Machine-learning estimates, not calculations

When a defect pair of Lu at the Hf position and Cu at the Hf position in monoclinic HfO₂ is calculated with estimated HSE06, the binding energy (positive = bound) for Cu_{Hf}′′′ + Lu_{Hf}′ ⇌ (Cu_{Hf}–Lu_{Hf})′′′′ is -0.43 eV.
We ran ML-estimated HSE06 on a defect pair of a Ga vacancy defect and Li at the Ga position in β-Ga₂O₃ and found that its binding energy (positive = bound) for Li_{Ga}′′ + Vac_{Ga}• ⇌ (Li_{Ga}–Vac_{Ga})′ is 1.05 eV.
When a defect pair of a P vacancy defect and I at the P position in ZB InP is calculated with surrogate HSE06, the binding energy (positive = bound) for I_{P}•• + Vac_{P}′ ⇌ (I_{P}–Vac_{P})• is 0.98 eV.
We ran ML-estimated HSE06 on a defect pair of interstitial Na and Cl at the C position in 4H-SiC and found that its binding energy (positive = bound) for Cl_{C}× + Naᵢ• ⇌ (Cl_{C}–Naᵢ)• is 0.6 eV.